Output of a DFT surrogate for real and hypothetical materials.

ML-r2SCAN+rVV10 run on amorphous Hf72Ta21La7 oxide (remark: a learned potential made the glass) finished: Young's modulus of elasticity = 133 GPa
ML-r2SCAN+rVV10 run on amorphous (TiO2)0.84(MgO)0.16 (remark: a learned potential made the glass) finished: Young's modulus of elasticity = 124 GPa
ML-r2SCAN+rVV10 run on amorphous Te48Bi41La11 oxide (remark: a learned potential made the glass) finished: Young's modulus of elasticity = 42 GPa
ML-r2SCAN+rVV10 run on amorphous Ge38Te40Se22 (remark: a learned potential made the glass) finished: Young's modulus of elasticity = 22 GPa